Task: estimate the ML-r²SCAN+U and PBEsol+U result for SrTa2Mn3PO13 (P21/m).
Answer: intensity of the strongest IR band 2426 km/mol

Task: estimate the ML-r2SCAN meta-GGA result for orthorhombic GdYO3 (Pnma).
Answer: intensity of the strongest IR band 802 km/mol

Q: What does ML-r²SCAN+rVV10 and r²SCAN give for tetragonal zinc indate (P-42m)?
A: The intensity of the strongest IR band is 1788 km/mol.

Task: estimate the ML-r2SCAN meta-GGA result for trigonal Ge9O3N10 (P321).
Answer: intensity of the strongest IR band 4551 km/mol

Task: estimate the ML-r2SCAN meta-GGA result for tetragonal YScAs2O8 (I-4m2).
Answer: intensity of the strongest IR band 3098 km/mol

Q: What does ML-r2SCAN meta-GGA give for Zr2GeO6 (R-3)?
A: The intensity of the strongest IR band is 3032 km/mol.

Q: What does ML-r²SCAN+U and HSE06 give for monoclinic Fe2CuCaRa2F14 (C2/c)?
A: The intensity of the strongest IR band is 656 km/mol.

Q: What does ML-r²SCAN and HSE06 give for tetragonal CuNi2Si2O7 (P-421m)?
A: The intensity of the strongest IR band is 1994 km/mol.